Properties predicted by machine learning for possibly hypothetical materials.

[ML-r2SCAN] monoclinic Mg2Ni9O13(001) surface (Cm, No. 8): surface energy σ = 1.29 J/m²
[ML-r2SCAN] Zr3YO6 (R3): compression modulus = 183 GPa
[ML-HSE06+SOC] GaAs–ZnS0.25Se0.5625Te0.1875 heterointerface on a (001) AlAs substrate (remark: this method failed a lab check): barrier height for holes going from GaAs to ZnS0.25Se0.5625Te0.1875 = 0.66 eV
[ML-r2SCAN+rVV10] W(110) (Im-3m)/Te2O5(10-1) (P2_1) interface (remark: this method failed a lab check): work of separation W_sep = 3.63 J/m²
[ML-r2SCAN] glassy Co20Ge6N10H64 (1.959 g/cm3) (remark: a learned potential made the glass): static relative permittivity = 9.5
[ML-r2SCAN with HSE06's shift] amorphous Zn43B40P17 oxide (remark: a learned potential made the glass; this method failed a lab check): predicted Tauc gap = 4.95 eV
[ML-HSE06] Hg2ZnS3 (Cmc21), H on S's site (remark: further charges may be stable): (+/0) charge transition level above the VBM = 1.23 eV
[ML-r2SCAN with HSE06 band edges] orthorhombic ordered Mg0.75Cd0.25S (Pmn2_1, No. 31), antisite S on the Cd sublattice (S(Cd)) (remark: further charges may be stable): acceptor ionization energy (0/−) = 2.27 eV
[an ML model of a learned potential] glassy 50.4Ta2O5·49.6TeO2: density = 5.75 g/cm3
[ML-r2SCAN] orthorhombic Mg3ZrO5 (P2_12_12, No. 18): ion-clamped dielectric constant (r²SCAN) = 3.58
[ML-r2SCAN+rVV10] FeNi3(100) (Pm-3m)/BiOI(001) (P4/nmm) interface (remark: this method failed a lab check): work of separation W_sep = 0.83 J/m²
[ML-r2SCAN] hexagonal YTa2B6 (P6/mmm, No. 191): ωp = 6.29 eV
[ML-r2SCAN] tetragonal EuPd2Sb2 (I4/mmm, No. 139): predicted band gap = 0.00 eV
[ML-r2SCAN+rVV10] orthorhombic RbAgZnSe2 (Cmme, No. 67): electron effective mass = 0.32 m_e
[ML-r2SCAN+U] rhombohedral LaAl3(BO3)4 (R32, No. 155): ΔHf = -3.16 eV per atom
[ML-r2SCAN] Sr2GaPdAl4 (Amm2): compression modulus = 54 GPa